These calculated values have been blurred a little, so none is exact

Within approximate DFT-HSE06, the Hᵢ–Al_Hf center in baddeleyite-type HfO₂ is found to have a pairing energy (energy cost of separating the pair) for neutral defects of 4.98 eV.